Estimates from a network trained on simulations for materials that may not exist.

Compound & Symmetry & System & Theory & Remark & Result \\
\hline
Ba4TeS3 & R-3m & at 300 K & ML-r²SCAN+rVV10 & - & κ$_L$ (isotopically pure) 3 W/(m K) \\
ZnO–In$_x$Al$_{1-x}$As (x = 0.125) heterointerface on GaN(10−10) & - & - & ML-HSE06+SOC & this method failed a lab check & ΔE$_c$ (second layer relative to the first layer) 0.5 eV \\
hexagonal Ti(10-10)/hexagonal PrBr$_3$(10-10) & - & - & ML-r²SCAN+rVV10 with HSE06 band edges & this method failed a lab check; 4f levels left out & n-type Schottky barrier 0.8 eV \\
Ca$_2$OBr$_2$ & P-3m1 & - & ML-r²SCAN+rVV10 & - & average lattice thermal conductivity κ$_L$ at room temperature without isotope scattering (Boltzmann transport equation, r2SCAN) 4 W/(m K) \\
BaPd3Si5 & P213 & - & ML-r2SCAN & - & bulk modulus 115 GPa \\
monolayer SnO on Ti(0001) & - & - & ML-r²SCAN+rVV10 with HSE06 band edges & this method failed a lab check & n-type Schottky barrier 1.6 eV \\
In$_x$Ga$_{1-x}$As (x = 0.6875)–In$_x$Al$_{1-x}$Sb (x = 0.1875) heterointerface on GaAs(001) & - & - & ML-HSE06+SOC & this method failed a lab check & ΔE$_v$ (first layer relative to the second layer) -0.6 eV \\
Si$_5$Te$_6$(10-11) surface & R-3m & - & an ML model of the study of adsorption in HSE06 (starting from r²SCAN+rVV10's structures) & - & energy of adsorption of CO from the Heyd–Scuseria–Ernzerhof (HSE06) functional -0.4 eV \\
amorphous Hf$_{0.59}$Si$_{0.41}$O$_{1.71}$N$_{0.19}$ & - & - & ML-r²SCAN+rVV10 & a learned potential made the glass & E 118 GPa \\
tetragonal SnO$_2$(100) covered by cubic CdF$_2$(110) & - & - & ML-r²SCAN+rVV10 & this method failed a lab check & W$_{sep}$ 1.1 J/m2 \\
orthorhombic ScAlN$_2$(100) [wurtzite (11-20)] covered by tetragonal MoSi$_2$(001) & - & - & ML-r²SCAN+rVV10 & this method failed a lab check & W$_{sep}$ 2.5 J/m2 \\
SrZrO$_3$–KTaO$_3$ heterointerface on NaSbO$_3$(001) & - & - & an ML model of a dielectric-dependent hybrid+SOC & this method failed a lab check & ΔE$_c$ (second layer relative to the first layer) -1.9 eV \\
amorphous Sr40Hf28P23Nb9 oxide & - & - & ML-r²SCAN with HSE06's shift & a learned potential made the glass; this method failed a lab check & estimated Tauc band gap 4.9 eV \\
Sc$_2$Co$_2$O$_7$ & Fd-3m & - & ML-r2SCAN & - & bulk modulus 240 GPa \\
SrZn15S16 & Pm & - & ML-r2SCAN & - & average lattice thermal conductivity κ$_L$ at room temperature without isotope scattering (Boltzmann transport equation, r2SCAN) 7 W/(m K) \\
monolayer WSi2N4 on Mo(110) & - & - & ML-r²SCAN+rVV10 & - & ideal work of separation (unrelaxed) 0.9 J/m2 \\
Fm-3m PbTe(100) on Fm-3m SrS(100) & - & - & ML-r²SCAN+rVV10 with HSE06 band edges & - & ΔE$_v$ (film relative to the substrate) 1.4 eV \\
amorphous As32S50Ge18 & - & - & ML-r²SCAN with HSE06's shift & a learned potential made the glass; this method failed a lab check & estimated Tauc band gap 1.9 eV \\
Bi$_3$NS$_3$ & P2$_1$/m & - & ML-r²SCAN+rVV10 & - & m$_e$* 0.3 m_e \\
Rh$_2$Si/GaN(0001) & - & - & ML-r2SCAN & - & interfacial energy 1.8 J/m2 \\
Ti$_5$Ge$_3$/α-Ga$_2$O$_3$(0001) & - & - & ML-r2SCAN & - & interfacial energy -2.9 J/m2 \\
C22H10Br2F4 & I41/amd & - & ML-r²SCAN+rVV10 & without LO-TO splitting & maximum zone-center phonon frequency (no LO-TO splitting) 3108 1/cm \\
ML HfS$_2$ supported on Re(10-10) & - & - & ML-r²SCAN+rVV10 with HSE06 band edges & this method failed a lab check & n-type Schottky barrier 0.6 eV \\
Cu$_2$GeSe$_2$S & Cc & - & ML-r²SCAN and HSE06 & - & electronic part of the relative permittivity (ε$_{el}$) 11 \\
amorphous Ga$_2$O$_3$–In$_2$O$_3$–Nb$_2$O$_5$ (56 mol% Ga$_2$O$_3$, 37 mol% In$_2$O$_3$, 7 mol% Nb$_2$O$_5$) & - & - & ML-r²SCAN+rVV10 & a learned potential made the glass & formation energy -2.0 eV per atom \\
Mg$_2$Tl$_2$GeTe$_4$S$_2$ & Pbca & - & ML-vdW-DF3-opt2 & - & formation energy per atom -0.5 eV per atom \\
Ti5In3Tc7W7 & Pm-3m & - & ML-r²SCAN, quasi-harmonic to first order & - & mean linear thermal expansion coefficient at room temperature from r2SCAN 6 ppm/K \\
PdY$_4$Sn & C2/m & - & ML-r2SCAN & - & formation energy per atom -0.6 eV per atom \\
Mg2C & I4/m & interstitial Mg, in the growth that favours it most & ML-r²SCAN with HSE06 band edges & further charges may be stable & defect formation enthalpy with the Fermi energy at midgap 2.1 eV \\
ZrTiNb$_2$V$_2$In$_2$ & P4mm & - & ML-r2SCAN & - & plasma energy 2.4 eV \\
Fe(110)/CaO(110) interface & - & - & ML-r²SCAN+rVV10 with HSE06 band edges & - & n-type Schottky barrier 1.8 eV \\
Bi$_8$Pt$_8$O$_{27}$ & R3m & neutral V$_{O}$ center, O-rich conditions & ML-r2SCAN & - & E$_{form}$ 1.3 eV \\